Estimates for ideal, clean interfaces

Cmcm TiSi2(010) on I41/amd Sn(110)
functional: ML-estimated r2SCAN+rVV10
work of separation per unit area: 2 J/m²

I4/mcm Hf2Si(101) on I4/mmm VNi3(101)
functional: ML-estimated r2SCAN+rVV10
work of separation per unit area: 4.9 J/m²